{"compound": "intermetallic YZnIn2", "space_group": "P4/mmm", "method": "ML-DFT-r2SCAN", "unscreened free-electron (Drude) plasma energy [eV]": 5.66}
{"compound": "intermetallic CaPt12", "space_group": "I4/mmm", "method": "ML-DFT-r2SCAN", "unscreened free-electron (Drude) plasma energy [eV]": 4.63}
{"compound": "AlGa10Ge6La10Ru3", "space_group": "P-62m", "method": "ML-DFT-r2SCAN", "unscreened free-electron (Drude) plasma energy [eV]": 1.82}
{"compound": "intermetallic ScAl4Cr3Mo7", "space_group": "P6_3mc", "method": "ML-DFT-r2SCAN", "unscreened free-electron (Drude) plasma energy [eV]": 2.07}